Calculated results with some random noise added

According to approximate HSE06, a N–N defect pair (N_O–N_O) in ordered Hf0.5Zr0.5O2 (space group Pc, No. 7) (atomically ordered alloy) has a binding energy (positive if they attract) (N_O(+1) + N_O(+1) → N_O–N_O(+2)) of 2.39 eV.
At the approximate HSE06 level, N on O's site next to interstitial F in monoclinic ZrO2 (space group P21/c) (remark: N_O–F_i(+3) can rearrange into a lower defect; the host may rearrange around N_O–F_i(+3); N_O–F_i(0) can rearrange into a lower defect; N_O–F_i can rearrange into a lower defect) shows a transition level above valence band (+3/0) of 2.27 eV.